Neither calculated nor measured, every value below is a machine-learned model's estimate of what the named method would find. Some random noise has been added.

Entry for the Sc/SiGe(110) interface with a single S atom replacing Si (remark: an idealized interface): ML-predicted r2SCAN interface segregation energy = -3.8 eV.
The ML-predicted r2SCAN+rVV10 functional places the relaxed work of separation (cost per unit area of detaching the film, with the impurity on the more favourable face) for the Sb(0001)/C-ended W2C(110) (ζ-Fe2N structure) interface with 4.2 C atoms per square nanometre (remark: this method has passed no lab check, and failed one on pairs that react) at about 1.1 J/m2.
In this work, the work of adhesion (energy per area to part the interface into relaxed surfaces, leaving the impurity where the energy is lower) for tetragonal zirconia-type ZrO2(001) covered first with 3.9e14 atoms/cm² of Cl and then with Ta(110) (remark: not checked against measurements) at the ML-predicted r2SCAN level is about 0.4 J/m2.
For the neutral-pair binding energy of the Co_Si substitutional defect with the As_Ge substitutional defect as its nearest neighbour in SiGe (F-43m), ML-predicted HSE06 yields 1.6 eV.
The defect binding energy (pair and separate parts all uncharged, positive means bound) obtained with ML-predicted HSE06 for one Al atom in an interstitial position next to a single Co atom replacing Ga in GaAs is 2.0 eV.
Note on interstitial Mo directly beside a single Mn interstitial in tetragonal SrTiO3: pair binding energy (energy of the isolated neutral defects minus that of the neutral pair) with ML-predicted HSE06 is 2.35 eV.
Method: ML-predicted r2SCAN; property: interface segregation energy (referenced to the dopant inside the semiconductor, negative if the best interface site attracts it); structure: substitutional P on the Si site at the plane of contact between Hf2Pd and Si(001) (remark: an idealized interface); value: -1.5 eV.
In the ML-predicted HSE06 description of monolayer MoTe2 with Si at a site normally held by Te sitting right next to substitutional Y on the Te site, the binding energy (energy released when two neutral defects form a neutral pair) is 0.94 eV.
For La on the Si sublattice in the first coordination shell of a substitutional B atom in Si (Fd-3m), the neutral-state binding energy expected from ML-predicted HSE06 is 0.98 eV.
Within the ML-predicted r2SCAN approximation, the relaxed film-substrate work of separation for V-ended V2AlC(0001) (211 MAX structure) coated with Cu(001), with an amount of Cr equivalent to 0.19 ML at the boundary (remark: not checked against measurements) takes the value about 3.7 J/m2.
System: the nearest-neighbour configuration of the Te-on-O substitution and an extra Ti atom between lattice sites in Ga2O3; functional: ML-predicted HSE06; binding energy (cost of moving the two defects far apart, all species neutral): -1.2 eV.
What does ML-predicted r2SCAN give for the best-site segregation energy (interface minus semiconductor interior) of Zr at an interstitial site at the interface that Si(111) forms with NiGa (remark: an idealized interface)? about -2.8 eV.
We report the ML-predicted r2SCAN solute segregation energy (energy with the dopant at its preferred interface site less that with it in the semiconductor) for Pt at an interstitial site at the junction of amorphous Al0.6Ti0.4O1.7 and Si(001) (remark: an idealized interface; a learned potential made the glass) as -0.7 eV.
Estimated overall cluster binding energy (all species neutral, positive when more stable than the fully separated parts) for a complex of one vacancy and one Sn and three Mg on adjoining lattice sites in germanium (ML-predicted HSE06): 4.11 eV.
The ML-predicted r2SCAN interface segregation energy (lowest-energy interface site minus semiconductor bulk site) for F at an interstitial site at the buried interface of Zn (hcp)-covered Si(001) (remark: an idealized interface) is -1.11 eV.
The ML-predicted r2SCAN result for the segregation energy (best interface site versus semiconductor bulk, negative values favour pile-up) of interstitial Ni at the interface between amorphous HfO2 and Si3Ge(001) (remark: an idealized interface; a learned potential made the glass) is 0.0 eV.
